Surrogate-model predictions

| formula | functional | remark | result |
|---|---|---|---|
| cobalt (110) (Fm-3m) deposited on tin monoxide (001) (P4/nmm) | ML-r²SCAN+rVV10 | this method failed a lab check: work of separation | work of interfacial separation 1.5 J/m2 |
| Nb3B4 (001) (Immm) deposited on lithium peroxide (0001) (P6_3/mmc) | ML-r²SCAN+rVV10 | this method failed a lab check: work of separation | work of interfacial separation 6.4 J/m2 |
| ruthenium diarsenide (101) (Pnnm) deposited on zinc orthostannate (001) (Imma) [spinel (100)] | ML-r²SCAN+rVV10 | - | work of interfacial separation 1.6 J/m2 |
| nickel (111) (Fm-3m) deposited on tin telluride (110) (Fm-3m) | ML-r²SCAN+rVV10 | this method failed a lab check: work of separation | work of interfacial separation 1.7 J/m2 |
| CuAu (101) on a V-terminated SrVO3 (001) (cubic perovskite type) substrate | ML-r²SCAN+rVV10 | this method has passed no lab check, and failed one on pairs that react | work of separation (WoS) 1.2 J/m2 |
| P63/mmc Mg(0001) on Pnnm FeP2(001) | ML-r²SCAN+rVV10 | this method failed a lab check: work of separation | work of interfacial separation 2.1 J/m2 |
| cobalt (111) (Fm-3m) deposited on niobium nitride (10-10) (P-6m2) | ML-r²SCAN+rVV10 | - | work of interfacial separation 3.1 J/m2 |
| yttrium disilicide (10-10) (P6/mmm) deposited on tantalum monoboride (010) (Cmcm) | ML-r²SCAN+rVV10 | - | work of interfacial separation 4 J/m2 |
| pentaniobium trisilicide (110) (I4/mcm) deposited on Pd3S (110) (Cmcm) | ML-r²SCAN+rVV10 | - | work of interfacial separation 4.3 J/m2 |
| ScPdSb (110) (F-43m) deposited on La3TaO7 (001) (Cmcm) | ML-r²SCAN+rVV10 | - | work of interfacial separation 1.5 J/m2 |
| tantalum monoboride (111) (Cmcm) deposited on AuZn (100) (Pm-3m) | ML-r²SCAN+rVV10 | - | work of interfacial separation 3.2 J/m2 |
| lithium hexafluorozirconate (10-11) (P-31m) deposited on yttrium orthosilicate (20-1) (C2/c) | ML-r²SCAN+rVV10 | - | work of interfacial separation 1.3 J/m2 |
| ZrRh3 (100) (Pm-3m) deposited on LaGa2 (10-11) (P6/mmm) | ML-r²SCAN+rVV10 | - | work of interfacial separation 3.7 J/m2 |
| cadmium cyanamide (01-12) (R-3m) deposited on indium fluoride (01-12) (R-3c) | ML-r²SCAN+rVV10 | - | work of interfacial separation 0.8 J/m2 |
| SrAgP (10-10) (P6_3/mmc) deposited on RbHoS2 (10-14) (R-3m) | ML-r²SCAN+rVV10 | - | work of interfacial separation 0.7 J/m2 |
| thorium mononitride (100) (Fm-3m) deposited on V3Sn (110) (Pm-3n) | ML-r²SCAN+rVV10 | - | work of interfacial separation 3 J/m2 |